Estimates, from a fitted model

Columns: ML-estimated bulk modulus B [GPa]; ML-estimated thermal conductivity [W/(cm K)]; ML-estimated formation enthalpy [eV per atom]; ML-estimated highest phonon frequency [cm⁻¹]
Sc6 Se1: 63, 0.063, -0.56, 271
SrKI3: 15, 0.0066, -1.85, 147
Br5 Er4: 31, 0.0113, -1.69, 201
Bi1 O19 P7: 48, 0.0229, -2.23, 1359
HoInS3: 68, 0.0149, -1.53, 342
B6 Bi1: 150, 0.326, 0.00, 1082
Co1 F1 O1 (Pmmn): 75, 0.103, -1.60, 681
F2 La1: 80, 0.138, -3.91, 338
Al1 Cs2 F6 K1: 35, 0.0108, -3.48, 569
Cl3 Rb1 Zn1: 16, 0.0072, -1.84, 313
Ru0.55Rh0.45: 290, 0.90, -0.01, 247
CCr2Pt: 240, 0.129, -0.21, 627
Er2FeP8: 100, 0.0321, -0.77, 463
Cd2 Dy1 Fe1 H9: 54, 0.0144, -0.14, 1929
Al1 Ti4 Tl3: 100, 0.132, -0.16, 331
Cl4 Fe3 O4 Sb2: 31, 0.0178, -1.35, 677
Cu2 Sr1 (F-43m): 51, 0.62, -0.05, 189
I1 Nd3 Te1: 45, 0.0493, -1.27, 152
C1 Ni1 V2 (P63/mmc): 210, 0.256, -0.40, 624
Sm2SrB0.02Ga1.98O7: 160, 0.0257, -3.12, 739
Co23 Si6: 210, 0.174, -0.25, 354
As2O9Te2: 48, 0.0307, -1.29, 896
Al0.91Te2Au0.09: 24, 0.0128, -0.45, 357
Mg4 P12 Zr1: 64, 0.0261, -0.58, 459